Approximate values from a learned model.

ML-r²SCAN gives BaCu₂Ga (#187) a cohesive energy of 3.38 eV per atom.